# Properties predicted by machine learning for known or invented materials

We ran ML-DFT-r2SCAN on CaCu5Pd2Pt (space group F-43m) and found that its cohesive energy with SOC is 4.1 eV/atom.

We ran ML-DFT-r2SCAN on LaAg5Al (space group I-4m2) and found that its cohesive energy with SOC is 3.4 eV/atom.

We ran ML-DFT-r2SCAN on YTa2O6 (space group P-31m) and found that its cohesive energy with SOC is 7.3 eV/atom.

When Mg5Pt6Zn (space group Immm) is calculated with ML-DFT-r2SCAN, the cohesive energy with SOC is 4.2 eV/atom.

When Hf4ZnRh3 (space group P4/mmm) is calculated with ML-DFT-r2SCAN, the cohesive energy with SOC is 5.9 eV/atom.

We ran ML-DFT-r2SCAN on ZrPt3V2 (space group P4/mmm) and found that its cohesive energy with SOC is 5.9 eV/atom.

When CaSc5Pt6 (space group Cmmm) is calculated with ML-DFT-r2SCAN, the cohesive energy with SOC is 5.6 eV/atom.

When La4Al5As6Pd10Au2 (space group R-3m) is calculated with ML-DFT-r2SCAN, the cohesive energy with SOC is 4.6 eV/atom.